# Learned estimates of DFT results for known or invented materials

Formula & Space group & Case & Method & Result \\
\hline
ordered SiTe0.5S1.5 & C2, No. 5 & temperature: 300 & ML-r2SCAN+rVV10 & isotope-pure κph at T = 300 K, averaged over directions (BTE, r2SCAN) 7.6 W m⁻¹ K⁻¹ \\
Cu2HgGeTe4 & Pc & temperature: 300 & ML-r²SCAN & isotope-pure κph at T = 300 K, averaged over directions (BTE, r2SCAN) 1.83 W m⁻¹ K⁻¹ \\
Ca8Ti2Zn3N10 & P2_1/c, No. 14 & - & ML-r²SCAN & isotope-pure κph at T = 300 K, averaged over directions (BTE, r2SCAN) 2.74 W m⁻¹ K⁻¹ \\
BeHgPS3 & C2/m, No. 12 & temp. 300 K & ML-r²SCAN & monoisotopic lattice thermal conductivity 1.84 W m⁻¹ K⁻¹ \\
Tl2ZnSnTe4 & I-4, No. 82 & temperature: 300 & ML-r2SCAN+rVV10 & isotope-pure κph at T = 300 K, averaged over directions (BTE, r2SCAN) 0.317 W m⁻¹ K⁻¹ \\
K7Y11Mn7O33 & Pbcm, No. 57 & - & ML-r2SCAN+rVV10 & isotope-pure κph at T = 300 K, averaged over directions (BTE, r2SCAN) 3.5 W m⁻¹ K⁻¹ \\
RbAlGeO4 & Pna2_1, No. 33 & temp. 300 K & ML-r²SCAN & monoisotopic lattice thermal conductivity 1.41 W m⁻¹ K⁻¹ \\
Lu2Bi6Pb15SeS26 & Pc & at 300 K & ML-r2SCAN+rVV10 & monoisotopic lattice thermal conductivity 0.73 W m⁻¹ K⁻¹ \\
ZnIrSbO6 & P4/mmm & at 300 K & ML-r²SCAN & monoisotopic lattice thermal conductivity 16.3 W m⁻¹ K⁻¹ \\
SrSn(BO3)2 & R-3, No. 148 & temp. 300 K & ML-r²SCAN & monoisotopic lattice thermal conductivity 7.7 W m⁻¹ K⁻¹ \\
La4Ho3Co3S9 & P2_1/m, No. 11 & temperature: 300 & ML-r2SCAN+rVV10 & isotope-pure κph at T = 300 K, averaged over directions (BTE, r2SCAN) 2.30 W m⁻¹ K⁻¹ \\
K2Pb2O3 & I2_13, No. 199 & - & ML-r²SCAN & isotope-pure κph at T = 300 K, averaged over directions (BTE, r2SCAN) 1.18 W m⁻¹ K⁻¹ \\